* TiFeIr2 [Fm-3m, No. 225], (1 1 1) slab: ML-DFT-r2SCAN surface energy σ 2.49 J m⁻²
* amorphous Si37Co32Ta31 oxynitride with 15% N: an ML model of a learned potential mass per unit volume 4.68 g cm⁻³